Rough figures, taken from calculations and perturbed at random

polar orthorhombic HfO2, nearest-neighbour pair of the Ta-on-Hf substitution and the Si_Hf substitutional defect
functional: approximate HSE06
energy released by the reaction Si_Hf(+1) + Ta_Hf(+1) → Si_Hf–Ta_Hf(+2): 0.2 eV